Estimated by a model fitted to DFT

ML-r2SCAN+rVV10 predicts that Pnnm PtGe2(010) on C2/m CoGe(110) has a work of separation of 2.82 J/m².
ML-r2SCAN+rVV10 gives c-BN (110) with a Pt2Si (101) overlayer (remark: this method failed a lab check: work of separation) a work of separation of 1.41 J/m².
ML-r2SCAN+rVV10 predicts that Mo3Ge (100) with a Rh (110) overlayer has a work of separation of 5.64 J/m².
ML-r2SCAN+rVV10 gives SiO2 (100) [P41212] with an In (110) overlayer (remark: this method failed a lab check: work of separation) a work of separation of 1.66 J/m².